| Crystal | Space group | System | Functional | C_V per unit volume [MJ/(m³ K)] |
|---|---|---|---|---|
| LaInTe₃ | C2/m | temp. 300 K | ML-r²SCAN+rVV10 | 1.11 |
| SnGaBa₂N | P2₁/m | temp. 300 K | ML-DFT (r2SCAN) | 1.32 |
| Sc₂MgTeS₆ | C2/c | temp. 300 K | ML-DFT (r2SCAN) | 1.72 |
| CaPtB₂O₆ | R3̄ | temp. 300 K | ML-DFT (r2SCAN) | 2.41 |
| InNi₂GeO₆ | P1 | temp. 300 K | ML-r²SCAN+rVV10 | 3.10 |
| W₃Sc₂N₆ | Cm | temp. 300 K | ML-DFT (r2SCAN) | 2.68 |
| ZnIn2Te3Se | P1 | at 300 K | ML-r²SCAN+rVV10 | 1.25 |
| RbCdAuS2 | Pcca | at 300 K | ML-r²SCAN+rVV10 | 1.45 |
| CaSr₃S₄ | Cmmm | temp. 300 K | ML-r²SCAN+rVV10 | 1.48 |
| CuTa₃MgSe₆ | Pnma | temp. 300 K | ML-DFT (r2SCAN) | 1.95 |
| PbAs₂Ba₄ | R3̄m | temp. 300 K | ML-r²SCAN+rVV10 | 0.98 |
| BaSrC₂O₆ | C2/c | temp. 300 K | ML-DFT (r2SCAN) | 1.90 |
| Y₃Li₄SbS₈ | R3̄m | temp. 300 K | ML-DFT (r2SCAN) | 1.89 |
| Tl3Mg2CdF9 | P-3m1 | at 300 K | ML-DFT (r2SCAN) | 2.54 |
| Al₂MgTeO₃ | P1 | temp. 300 K | ML-DFT (r2SCAN) | 1.90 |
| TlNdW2O8 | Pmm2 | at 300 K | ML-DFT (r2SCAN) | 2.17 |